Estimated by a model fitted to DFT

With ML-estimated HSE, we obtain for Li on Ga's site next to interstitial Ga in wurtzite GaN (space group P63mc) a binding energy E_b for (Li(Ga)–Ga(i))• formed from Li(Ga)′′ + Ga(i)••• (positive means attraction) of 5.58 eV.